Surrogate-model predictions

1. 3C-SiC, interstitial N atom next to S at the Si position (Nᵢ–S_Si): ML-predicted HSE06 hybrid DFT (remark: shallow levels aren't counted) transition level above valence band (+1/0) 2.16 eV
2. bixbyite In₂O₃ (Ia3̄), interstitial H atom next to Y at the In position (Hᵢ–Y_In): ML-HSE06 hybrid DFT binding energy (positive if they attract) (Fermi level at the host's own trapped hole's level) 0.1 eV
3. Si, Geᵢ diffusion, +1 charge state: ML-predicted r2SCAN meta-GGA migration barrier 0.7 eV
4. tetragonal ZrO₂, Snᵢ diffusion, +2 charge state: ML-predicted r2SCAN meta-GGA migration barrier 1.79 eV
5. InGaZnO₄ (P2/m), Sn at the Ga position next to Re at the Zn position (Sn_Ga–Re_Zn), an ordered alloy: ML-HSE06 hybrid DFT (remark: shallow levels aren't counted) transition level above valence band (+5/+4) 0.63 eV
6. zircon-type HfSiO₄, Nbᵢ diffusion, +5 charge state: ML-estimated HSE06 hybrid DFT migration barrier 1.29 eV
7. cassiterite (SnO₂), interstitial Fe atom next to Sc at the Sn position (Feᵢ–Sc_Sn): ML-predicted HSE06 hybrid DFT binding energy (positive if they attract) (Sc_Sn(-1) + Fe_i(+3) → Sc_Sn–Fe_i(+2)) 2.01 eV
8. bixbyite Sc₂O₃, Sc-vacancy-assisted migration of Sc-site Ta, -2 charge state: estimated HSE06 hybrid DFT migration barrier 3.03 eV
9. alpha-quartz SiO2 (P3221), Al on Si's site next to Ca on Si's site: estimated HSE06 hybrid DFT binding energy (positive if they attract) (Al_Si(-1) + Ca_Si(0) → Al_Si–Ca_Si(-1)) 0.98 eV
10. ferroelectric orthorhombic HfO₂, Y at the Hf position next to Na at the Hf position (Y_Hf–Na_Hf): estimated HSE06 hybrid DFT binding energy (positive if they attract) (Na_Hf(0) + Y_Hf(-1) → Na_Hf–Y_Hf(-1)) 0.39 eV
11. ZnO, Hf at the Zn position next to Al at the Zn position (Hf_Zn–Al_Zn): estimated HSE06 hybrid DFT binding energy (positive if they attract) (between neutral defects) -0.87 eV
12. zinc-blende SiGe (F-43m), interstitial Li next to interstitial N, an ordered alloy: estimated HSE06 hybrid DFT binding energy (positive if they attract) (Li_i(+1) + N_i(0) → Li_i–N_i(+1)) 0.47 eV
13. wurtzite GaN (P63mc), Hf on Ga's site next to O on N's site: ML-HSE06 hybrid DFT (remark: shallow levels aren't counted) transition level above valence band (+2/0) 3.06 eV
14. Ta (Im-3m), Mg migration by the vacancy mechanism, bcc, on Ta's site, paired with a vacancy of Ta: ML-r2SCAN meta-GGA migration barrier 0.78 eV
15. β-Si₃N₄, Inᵢ diffusion, +3 charge state: ML-estimated r2SCAN meta-GGA migration barrier 0.21 eV
16. corundum (Al₂O₃), interstitial Na atom next to Sn at the Al position (Naᵢ–Sn_Al): ML-predicted HSE06 hybrid DFT binding energy (positive if they attract) (Fermi level at the valence band's top) -0.35 eV